Machine-learning estimates, not calculations

corundum (Al₂O₃), defect pair of a gallium-on-aluminum substitution and a lanthanum-on-aluminum substitution by estimated HSE06 -> association energy (isolated defects minus complex) for (Ga_{Al}-La_{Al})•• formed from Ga_{Al}× + La_{Al}•• 0.18 eV
tungstenite (S₂W) (No. 194), defect pair of a gallium-on-tungsten substitution and an indium-on-tungsten substitution by surrogate HSE06 -> association energy (isolated defects minus complex) for (Ga_{W}-In_{W})′′ formed from Ga_{W}′ + In_{W}′ -0.18 eV
wurtzite AlN (No. 186), defect pair of a tin-on-aluminum substitution and a vacancy on the aluminum sublattice by ML-HSE06 -> association energy (isolated defects minus complex) for (Sn_{Al}-V_{Al})′′ formed from Sn_{Al}• + V_{Al}′′′ 1.86 eV
zinc-blende SiGe (F-43m), Cr on Si's site next to Ga on Si's site, an ordered alloy by ML-estimated HSE06 -> association energy (isolated defects minus complex) for neutral pair from neutral constituents 0.39 eV